cubic YSb(100)/orthorhombic OsP2(101) was studied in ML-r2SCAN+rVV10 (remark: this method failed a lab check), where its separation work equals 1.8 J/m².
marcasite-type NiSb2(010)/cubic LaS(100) was studied in ML-r2SCAN+rVV10 (remark: this method failed a lab check), where its separation work equals 1.4 J/m².
Within ML-r2SCAN+rVV10, Fm-3m La(111) on Cmce Bi2TeO6(010) (remark: this method failed a lab check) is found to have a separation work of 5.0 J/m².
Within ML-r2SCAN+rVV10, P63/mmc Hf(10-11) on Fd-3m MgAl2O4(100) (remark: this method failed a lab check) is found to have a separation work of 3.0 J/m².
Pm-3m NdCd(111) on C2/m Sb2AsS2(20-1) was studied in ML-r2SCAN+rVV10 (remark: this method failed a lab check), where its separation work equals 2.5 J/m².
P213 PtAl(110) on Pnma BiF3(101) was studied in ML-r2SCAN+rVV10 (remark: this method failed a lab check), where its separation work equals 1.4 J/m².
cubic HoTe(100)/fcc Cu(111), lattice match 2 was studied in ML-r2SCAN+rVV10 (remark: this method failed a lab check), where its separation work equals 1.7 J/m².
Within ML-r2SCAN+rVV10, rutile RuO2(110)/monoclinic ScTaO4(110), lattice match 3 (remark: this method failed a lab check) is found to have a separation work of 1.4 J/m².
rhombohedral NaHF2(01-12)/rhombohedral CaCN2(01-12) was studied in ML-r2SCAN+rVV10 (remark: this method failed a lab check), where its separation work equals 0.6 J/m².
monoclinic SrGa4O7(100)/tetragonal MnF2(100) was studied in ML-r2SCAN+rVV10 (remark: this method failed a lab check), where its separation work equals 1.4 J/m².
Within ML-r2SCAN+rVV10, α-W(110)/tetragonal BaHfN2(001) (remark: this method failed a lab check) is found to have a separation work of 0.9 J/m².
P6422 TaSi2(10-10) on F-43m GaN(110) was studied in ML-r2SCAN+rVV10 (remark: this method failed a lab check), where its separation work equals 2.7 J/m².
Within ML-r2SCAN+rVV10, cubic Nb3Sn(111)/cubic HfRu(111) (remark: this method failed a lab check) is found to have a separation work of 5.1 J/m².
cubic SnTe(110)/monoclinic InTaO4(110) was studied in ML-r2SCAN+rVV10 (remark: this method failed a lab check), where its separation work equals 0.7 J/m².
Im-3m Ta(100) on I4/mmm Pt2Si(101) was studied in ML-r2SCAN+rVV10 (remark: this method failed a lab check), where its separation work equals 4.2 J/m².
Within ML-r2SCAN+rVV10, Fm-3m NaBr(100) on Pm-3m MgAu(100) (remark: this method failed a lab check) is found to have a separation work of 0.5 J/m².